# Approximate values from a learned model for materials that may not exist

* Na$_4$TiS$_4$ [I-42m]: ML-r2SCAN electronic contribution to the dielectric constant from r2SCAN 3.68
* Na2S2O6·2H2O [Pnma]: ML-r2SCAN optical permittivity ε$_{opt}$ 2.23